Estimates, from a fitted model

Columns: ML-estimated enthalpy of formation [eV per atom]; ML-estimated mean atomic volume [Å³ per atom]; ML-estimated thermal conductivity [W/(cm K)]; ML-estimated Debye temperature [K]
Co₃S₂ -0.41 13.1 0.053 432
Li2Ru2 0.04 13.5 0.460 356
Ag₅Pb₃ 0.04 21 0.271 147
Ca₃YbIn₇S₁₅ -1.28 22 0.0141 274
HfNi₂Ge -0.66 13.8 0.086 297
Ca₀.₁Cr₂O₄Sr₀.₉ -2.66 11.9 0.0387 510
CaCd3 -0.29 24 0.482 223
Lu₄Ni₉B₆O₂₄ -2.37 9.8 0.0411 499
Cu₄Ta₂O₉ -1.84 11.7 0.0310 369
Ag₃Al₆NbS₉Te₄ -0.90 25 0.0094 226
VGaPt₂ -0.52 14.6 0.075 231
Ta0.985STe (P-3m1) -0.82 23 0.077 180
Mn2Mo -0.05 13.0 0.103 441
Cu11.32Mo1.68 0.13 12.4 0.278 328
PGe₂ -0.07 21 0.120 329
Co₂.₆₇Ni₀.₃₃Sn₂S₂ -0.39 15.6 0.0201 347
TaGa₀.₇Ni₁.₃ -0.34 13.7 0.091 305
Yb3AlSbP3 -1.16 23 0.0189 251
CaHo2Br8 -2.19 33 0.0070 145
CdTe₆O₁₃ -1.14 15.0 0.0137 248
Al2Pd -0.65 16.7 1.00 356
TiRu2 -0.33 14.6 0.140 372
CsH₂IO₃ -0.98 17.3 0.0062 172
LiGe₅ -0.07 20 0.136 319